Estimates from a network trained on simulations for known or invented materials.

Calculations on In₅Al₁₃(100) (space group Pm) with ML-r²SCAN yield a surface energy σ of 0.60 J m-2.
Calculations on Bi₈In₇KCs₈(010) (space group P2) with ML-r²SCAN yield a surface energy σ of 0.17 J m-2.
With ML-r²SCAN, we obtain for Ba₆CdZrB₆O₁₈(21̄1̄6) (space group R3̄) a surface energy σ of 0.84 J m-2.
With ML-r²SCAN, we obtain for GaTlLiRbF₆(110) (space group F4̄3m) a surface energy σ of 0.38 J m-2.
With ML-r2SCAN+rVV10, we obtain for Mn₂BaSe₃(100) (space group Cmcm) a surface energy σ of 0.64 J m-2.
With ML-r2SCAN+rVV10, we obtain for Hf₇Si(100) (space group P2₁/m) a surface energy σ of 2.14 J m-2.
Calculations on Zn₃TeSe₂(010) (space group Imm2) with ML-r2SCAN+rVV10 yield a surface energy σ of 0.48 J m-2.
With ML-PBEsol, we obtain for Au₂GaZr₆(111) (space group Fmmm) a surface energy σ of 1.83 J m-2.
Calculations on the (102) surface of NdCoAsO (space group P4/nmm) with ML-r²SCAN yield a surface energy σ of 1.02 J m-2.
With ML-r2SCAN+rVV10, we obtain for SnBiTe(012) (space group Pnma) a surface energy σ of 0.39 J m-2.
With ML-r²SCAN, we obtain for Ga₃Hg₅La₂(111) (space group Cmmm) a surface energy σ of 0.72 J m-2.
With ML-r²SCAN, we obtain for Hf₃TiC₄(110) (space group Pm3̄m) a surface energy σ of 2.78 J m-2.
Calculations on Hf₁₈SbTe₂N₅(101) (space group P4/mmm) with ML-r²SCAN yield a surface energy σ of 1.61 J m-2.
Calculations on Sn₂GePtO₅(112̄1) (space group P6̄m2) with ML-PBEsol yield a surface energy σ of 0.53 J m-2.
With ML-r²SCAN, we obtain for Mo₂WMgSe₆(11̄0) (space group P1) a surface energy σ of 0.55 J m-2.
Calculations on CdLaO(102) (space group P4/nmm) with ML-r²SCAN yield a surface energy σ of 0.64 J m-2.